Estimates from a network trained on simulations for materials that may not exist

Calculations on a La-on-Zn substitution in zinc oxide (space group P63mc) with an ML model of the study of a defect (r²SCAN, against HSE06's band edges, with one trapped carrier's self-interaction removed) (remark: further charges may be stable) yield a formation energy of the defect with the Fermi level at mid-gap, under growth conditions that favour it of 0.14 eV.